Machine-learning estimates, not calculations

Crystal, Theory, Remark, Result
W(110) coating on rutile-structured MgF2(100), ML-r2SCAN+rVV10, this method failed a lab check: a work of adhesion's change between two substrates, interface separation energy 0.65 J/m^2
hexagonal Li3P(10-10)/cubic C(111), ML-r2SCAN+rVV10, -, work of separation per unit area 1.81 J/m^2
orthorhombic Gd3GaO6(110)/hexagonal CaIn2P2(0001), ML-r2SCAN+rVV10, -, work of separation per unit area 0.83 J/m^2
Pm-3m TmIn3(110) on Imma Ca3GeO(121), ML-r2SCAN+rVV10, this method failed a lab check: work of separation, work of separation per unit area 1.45 J/m^2
Ca(111) coating on molybdenum disilicide-structured WSi2(101), ML-r2SCAN+rVV10, "this method has passed no lab check, and failed one on pairs that react", interface separation energy 2.49 J/m^2
CuAu(101) coating on tugarinovite-structured WO2(111), ML-r2SCAN+rVV10, "this method has passed no lab check, and failed one on pairs that react", interface separation energy 1.95 J/m^2
hexagonal NbSi2(0001)/Cu3Au-type PaIr3(100), ML-r2SCAN+rVV10, -, work of separation per unit area 5.05 J/m^2
orthorhombic Ba2ZnAs2(010)/cubic RuSi(100), ML-r2SCAN+rVV10, -, work of separation per unit area 1.89 J/m^2
tetragonal FePt(001)/CsCl-type ThTe(111), ML-r2SCAN+rVV10, -, work of separation per unit area 3.39 J/m^2
hexagonal ScTe(10-13)/hexagonal Re(10-10), ML-r2SCAN+rVV10, -, work of separation per unit area 3.01 J/m^2
P21 Te2O5(001) on Fm-3m Li2O(111), ML-r2SCAN+rVV10, -, work of separation per unit area 0.47 J/m^2
cubic Cu3Au(100)/orthorhombic PbCl2(001), ML-r2SCAN+rVV10, this method failed a lab check: work of separation, work of separation per unit area 0.82 J/m^2
fcc Cu(100)/tetragonal RbAlF4(111), ML-r2SCAN+rVV10, this method failed a lab check: work of separation, work of separation per unit area 0.44 J/m^2
cubic CeO2(111)/rhombohedral Ga2O3(0001), ML-r2SCAN+rVV10, -, work of separation per unit area 0.87 J/m^2
R-3m RbSmS2(10-14) on I-42d AgAlTe2(110), ML-r2SCAN+rVV10, -, work of separation per unit area 0.46 J/m^2
Pm-3n Mo3Si(100) on Ibam Ba2ZnSb2(010), ML-r2SCAN+rVV10, this method failed a lab check: work of separation, work of separation per unit area 1.78 J/m^2
β-W(110)/cubic ZrRh3(110), ML-r2SCAN+rVV10, -, work of separation per unit area 5.63 J/m^2
hexagonal YCu5(0001)/rhombohedral ZnTiO3(0001), ML-r2SCAN+rVV10, this method failed a lab check: work of separation, work of separation per unit area 2.46 J/m^2
tetragonal TiSb2(101)/A15 Nb3Au(110), ML-r2SCAN+rVV10, -, work of separation per unit area 3.1 J/m^2
Cmcm ScGe(111) on I-42d AgGaS2(103), ML-r2SCAN+rVV10, this method failed a lab check: work of separation, work of separation per unit area 1.53 J/m^2
hexagonal Mg(0001)/tetragonal FePd(001), ML-r2SCAN+rVV10, -, work of separation per unit area 2.96 J/m^2
P63/mmc La(0001) on Immm LiC(011), ML-r2SCAN+rVV10, this method failed a lab check: work of separation, work of separation per unit area 1.11 J/m^2
fcc Rh(100)/L10 NbIr(100), ML-r2SCAN+rVV10, -, work of separation per unit area 5.18 J/m^2
bcc Li(100)/orthorhombic Li2PdO2(011), ML-r2SCAN+rVV10, this method failed a lab check: work of separation, work of separation per unit area 1.13 J/m^2
Fm-3m ZrC(100) on Pnma TiSi(110), ML-r2SCAN+rVV10, -, work of separation per unit area 1.94 J/m^2
hexagonal LaGa2(10-12)/cubic PdCu3(110), ML-r2SCAN+rVV10, -, work of separation per unit area 2.95 J/m^2
hexagonal NbAu2(11-20)/orthorhombic YF3(101), ML-r2SCAN+rVV10, this method failed a lab check: work of separation, work of separation per unit area 0.78 J/m^2
orthorhombic LaRh(010)/tetragonal SrGa4(112), ML-r2SCAN+rVV10, -, work of separation per unit area 1.5 J/m^2
hexagonal Ru(0001)/α-Ti3AlC2(0001), ML-r2SCAN+rVV10, -, work of separation per unit area 5.5 J/m^2
bcc W(110)/hexagonal LaGa2(10-12), ML-r2SCAN+rVV10, -, work of separation per unit area 3.19 J/m^2
cubic SnTe(111)/hexagonal WSe2(0001), ML-r2SCAN+rVV10, -, work of separation per unit area 0.27 J/m^2
orthorhombic V6Si5(010)/fcc Al(111), ML-r2SCAN+rVV10, -, work of separation per unit area 3.1 J/m^2